Estimated by a model fitted to DFT

We ran surrogate HSE06 on the nearest-neighbour pair of Ti at a site normally held by Al and interstitial K in θ-Al2O3 and found that its binding energy (positive if they attract) (between neutral defects) is 1.86 eV.
We ran surrogate HSE06 on the C_O-Mn_i complex in cubic Y2O3 [Ia-3] and found that its association energy for C_O(-1) + Mn_i(+1) → C_O–Mn_i(0) is 1.94 eV.
When I in place of one O atom next to Na substituting for Cu in cuprite Cu2O is calculated with estimated HSE06 (remark: shallow levels aren't counted), the +1/-1 level relative to the VBM is 1.46 eV.
We ran surrogate r2SCAN on the As_O-V_O pair carrying total charge +1 in Sc2O3 (bixbyite) and found that its migration barrier is 2.34 eV.
We ran ML-HSE06 on mobile interstitial Mo in the 0 charge state in GeO2 [P42/mnm] (rutile) and found that its rate-limiting migration barrier is 1.49 eV.
We ran estimated HSE06 on substitutional B on the Hf sublattice paired with C replacing an O atom in monoclinic HfO2 [P21/c] and found that its binding energy for B_Hf(-1) + C_O(+4) → B_Hf–C_O(+3) is 4.36 eV.
We ran surrogate HSE06 on a single O atom replacing N as a nearest neighbour of one Be atom in place of a host Si atom in β-Si3N4 (remark: shallow levels aren't counted) and found that its 0/-1 ionization level above the VBM is 0.53 eV.
We ran ML-HSE06 on Mg on Si's site next to Na on Si's site in 3C-SiC and found that its binding energy of the pair in charge state -3 is -0.54 eV.